- C₁₂H₁₁Br₅O (Amm2): ML-HSE06 estimated band gap 4.3 eV
- K₃Tl₃PbBr₈ (R3̄m): ML-r2SCAN+rVV10 mean electron effective mass 0.6 m_e
- BeSi₅C₄N₂(114) surface (P4̄m2): ML-r²SCAN ionization energy 5.3 eV
- Gd₅Lu₃O₁₂ (R3̄): ML-HSE06 electronic permittivity 3.7